Estimated by a model fitted to DFT

At the surrogate HSE06 level, an Ag(Ga)-La(Ga) pair in beta-gallia (remark: shallow levels aren't counted) shows a trap level E_t − E_v (-/2-) of 1.98 eV.

At the ML-HSE06 level, a Cu(i)-Ni(i) pair in diamond cubic elemental silicon in Fd-3m (remark: shallow levels aren't counted) shows a trap level E_t − E_v (+/0) of 0.97 eV.

According to estimated HSE06, a Ta(Hf)-Ti(Hf) pair in orthorhombic HfO2 (hafnium dioxide) in Pca2_1 (remark: shallow levels aren't counted) has a trap level E_t − E_v (-/2-) of 5.21 eV.

According to surrogate HSE06, Sc on Si's site next to a vacancy of O in HfSiO4 in I41/amd (remark: shallow levels aren't counted) has a trap level E_t − E_v (2-/3-) of 6.86 eV.

According to ML-HSE06, a P(O)-Ti(Zr) pair in m-zirconium oxide (remark: shallow levels aren't counted) has a trap level E_t − E_v (-/2-) of 4.2 eV.

According to ML-predicted HSE06, a Ca(In)-Li(Zn) pair in monoclinic InGaZnO4 (indium gallium zinc oxide) in P2/m (an ordered alloy) (remark: shallow levels aren't counted) has a trap level E_t − E_v (-/2-) of 1.14 eV.

At the ML-estimated HSE06 level, a Si(O)-N(i) pair in anatase titania in I4_1/amd (remark: shallow levels aren't counted) shows a trap level E_t − E_v (5+/3+) of 2.25 eV.

According to ML-HSE06, a C(N)-Na(Ga) pair in wurtzite gallium(III) nitride in P6_3mc (remark: shallow levels aren't counted) has a trap level E_t − E_v (3+/+) of 1.07 eV.

At the ML-predicted HSE06 level, F on O's site next to interstitial Mn in ceria (CeO2) in Fm-3m (remark: shallow levels aren't counted) shows a trap level E_t − E_v (+/0) of 3.07 eV.

At the estimated HSE06 level, Al on Sc's site next to B on Sc's site in cubic Sc2O3 in Ia-3 (remark: shallow levels aren't counted) shows a trap level E_t − E_v (+/0) of 0.86 eV.

According to estimated HSE06, a Cd(Si)-O(i) pair in 4H-carborundum (remark: shallow levels aren't counted) has a trap level E_t − E_v (-/2-) of 2.11 eV.

At the ML-HSE06 level, N on B's site next to interstitial F in h-BN in P63/mmc (remark: shallow levels aren't counted) shows a trap level E_t − E_v (0/-) of 3.88 eV.

According to ML-predicted HSE06, a B(W)-C(S) pair in 2H-tungsten disulphide (remark: shallow levels aren't counted) has a trap level E_t − E_v (0/-) of 0.46 eV.

According to ML-predicted HSE06, a Mo(Al)-Zr(Al) pair in α-aluminium oxide (remark: shallow levels aren't counted) has a trap level E_t − E_v (3+/2+) of 2.14 eV.

According to ML-HSE06, a v(Zn)-O(i) pair in zinc-blende ZnS in F-43m (remark: shallow levels aren't counted) has a trap level E_t − E_v (+/0) of 0.43 eV.

According to estimated HSE06, a Si(O)-Zr(In) pair in bixbyite indium sesquioxide in Ia-3 (remark: shallow levels aren't counted) has a trap level E_t − E_v (5+/3+) of 1.56 eV.

According to ML-predicted HSE06, a C(Ga)-Ga(As) pair in zinc-blende gallium(III) arsenide (remark: shallow levels aren't counted) has a trap level E_t − E_v (0/-) of 0.47 eV.

According to estimated HSE06, a v(Al)-v(La) pair in rhombohedral lanthanum aluminum oxide (remark: shallow levels aren't counted) has a trap level E_t − E_v (4-/6-) of 1.77 eV.

At the estimated HSE06 level, a nitrogen-on-oxygen substitution neighboring vanadium at an interstitial site in zircon (ZrSiO4) (remark: shallow levels aren't counted) shows a trap level E_t − E_v (4+/3+) of 0.59 eV.

At the ML-estimated HSE06 level, C on N's site next to P on Al's site in wurtzite AlN in P63mc (remark: shallow levels aren't counted) shows a trap level E_t − E_v (+/-) of 4.61 eV.

At the estimated HSE06 level, an Au(C)-Cl(i) pair in cubic diamond (carbon) (remark: shallow levels aren't counted) shows a trap level E_t − E_v (+/0) of 1.05 eV.

According to ML-predicted HSE06, Li on Sn's site next to Zn on Sn's site in rutile SnO2 in P42/mnm (remark: shallow levels aren't counted) has a trap level E_t − E_v (2-/3-) of 2.07 eV.

At the estimated HSE06 level, a Cl(Ge)-Mo(Ge) pair in diamond-cubic germanium (remark: shallow levels aren't counted) shows a trap level E_t − E_v (3+/2+) of 0.07 eV.

At the estimated HSE06 level, a Be(i)-Cu(i) pair in low quartz (silicon dioxide) (remark: shallow levels aren't counted) shows a trap level E_t − E_v (4+/3+) of 0.5 eV.